ML-r2SCAN meta-GGA predicts that Bi3InBa2 (space group Cmmm) has an ε″ (interband, 5 eV) of 5.75.
ML-r2SCAN+rVV10 gives In8BSbTe4 (space group P-31m) an ε″ (interband, 5 eV) of 5.69.